Machine-learning estimates, not calculations

ML-predicted r2SCAN+rVV10 run on W(110) (Im-3m) with a Pt2Ge(11-21) (P-62m) overlayer finished: work of separation = 4.4 J/m²
ML-predicted r2SCAN+rVV10 run on HgCdTe2(112) (P-4m2) [zincblende (110)] with a MoSi2(001) (I4/mmm) overlayer (remark: this method failed a lab check: work of separation) finished: work of separation = 1 J/m²
ML-predicted r2SCAN+rVV10 run on P6222 TaGe2(10-11) on P63/mmc Co(10-10) finished: work of separation = 3.5 J/m²
ML-predicted r2SCAN+rVV10 run on Pbam Y4C5(010) on P63/mmc WS2(0001) (remark: this method failed a lab check: work of separation) finished: work of separation = 1 J/m²
ML-predicted r2SCAN+rVV10 run on Co2Al9(011) (P21/c) with a Ru(10-11) (P63/mmc) overlayer finished: work of separation = 4.6 J/m²
ML-predicted r2SCAN+rVV10 run on CuMnAs(100) (P4/nmm) with a Mg(10-10) (P63/mmc) overlayer finished: work of separation = 1.7 J/m²
ML-predicted r2SCAN+rVV10 run on Pm-3m VRh3(110) on F-43m ZrCoBi(110) (remark: this method failed a lab check: work of separation) finished: work of separation = 3.3 J/m²
ML-predicted r2SCAN+rVV10 run on TiTc(100) (Pm-3m) with a Ru5Si3(010) (Pbam) overlayer finished: work of separation = 5.1 J/m²
ML-predicted r2SCAN+rVV10 run on SrF2(110) (Fm-3m) with a NbTe2(20-1) (C2/m) overlayer (remark: this method failed a lab check: work of separation) finished: work of separation = 0.3 J/m²
ML-predicted r2SCAN+rVV10 run on Cmcm BaPd(111) on Cmce FeSi2(010) (remark: this method failed a lab check: work of separation) finished: work of separation = 2.1 J/m²
ML-predicted r2SCAN+rVV10 run on Cs2PtCl6(100) (Fm-3m) with a BaSe3(001) (P-421m) overlayer finished: work of separation = 0.2 J/m²
ML-predicted r2SCAN+rVV10 run on ScAlO3(001) (Pnma) with a Ho2O3(110) (Ia-3) overlayer finished: work of separation = 2 J/m²
ML-predicted r2SCAN+rVV10 run on Pnma IrGe(101) on P21/c La2Si2O7(001) (remark: this method failed a lab check: work of separation) finished: work of separation = 1 J/m²
ML-predicted r2SCAN+rVV10 run on Fd-3m LiGa(111) on P42/nmc ZrO2(101) (remark: this method failed a lab check: work of separation) finished: work of separation = 0.8 J/m²
ML-predicted r2SCAN+rVV10 run on Be(0001) on W-ended W2B(001) (CuAl2 structure) (remark: this method has passed no lab check, and failed one on pairs that react) finished: work of separation = 4.8 J/m²
ML-predicted r2SCAN+rVV10 run on P-3m1 Sm2O2S(0001) on Cmcm KCuO2(010) finished: work of separation = 0.2 J/m²
ML-predicted r2SCAN+rVV10 run on Fd-3m Co3O4(100) on Pnma CaSnO3(100) finished: work of separation = 2.1 J/m²
ML-predicted r2SCAN+rVV10 run on BaS(100) (Fm-3m) with a RbBr(100) (Fm-3m) overlayer finished: work of separation = 0.3 J/m²
ML-predicted r2SCAN+rVV10 run on LiO(0001) (P63/mmc) with a ZrNi3(0001) (P63/mmc) overlayer (remark: this method failed a lab check: work of separation) finished: work of separation = 1.4 J/m²
ML-predicted r2SCAN+rVV10 run on Ti3SiC2(10-12) (P63/mmc) with a LuMg(110) (Pm-3m) overlayer finished: work of separation = 3.1 J/m²
ML-predicted r2SCAN+rVV10 run on NiSi2(111)–La(001) interface (remark: this method has passed no lab check, and failed one on pairs that react) finished: work of separation = 2.9 J/m²
ML-predicted r2SCAN+rVV10 run on HfN(100) (Fm-3m) with a Ti(10-10) (P63/mmc) overlayer finished: work of separation = 3.6 J/m²
ML-predicted r2SCAN+rVV10 run on Bi2SiO5(100) (Cmc21) with a Ta(110) (Im-3m) overlayer (remark: this method failed a lab check: work of separation) finished: work of separation = 4.3 J/m²
ML-predicted r2SCAN+rVV10 run on PtGe(011) (Pnma) with an Ag3Sn(001) (Pmmn) overlayer finished: work of separation = 1.5 J/m²
ML-predicted r2SCAN+rVV10 run on BeO(10-10) (P63mc) with a Cu3Al(021) (Pmmn) overlayer (remark: this method failed a lab check: work of separation) finished: work of separation = 1.4 J/m²
ML-predicted r2SCAN+rVV10 run on Ti-terminated Ti3SiC2(0001)–Al(001) interface (remark: this method has passed no lab check, and failed one on pairs that react) finished: work of separation = 4 J/m²
ML-predicted r2SCAN+rVV10 run on I4/mmm ZrH2(101) on Fd-3m NdMg2(110) finished: work of separation = 1.7 J/m²
ML-predicted r2SCAN+rVV10 run on TiSi(110) (Pnma) with a ZrSi2(021) (Cmcm) overlayer finished: work of separation = 2.3 J/m²
ML-predicted r2SCAN+rVV10 run on I4/mmm WSi2(110) on I4/mcm Ni2B(101) finished: work of separation = 4.2 J/m²
ML-predicted r2SCAN+rVV10 run on P-3m1 La2O2S(0001) on Fm-3m MgO(100) finished: work of separation = 0.6 J/m²
ML-predicted r2SCAN+rVV10 run on NbAu2(10-11) (P6/mmm) with an YSe(100) (Fm-3m) overlayer finished: work of separation = 2 J/m²
ML-predicted r2SCAN+rVV10 run on P21/c MoO2(10-1) on P63/mmc InGaO3(0001) (remark: this method failed a lab check: work of separation) finished: work of separation = 1.6 J/m²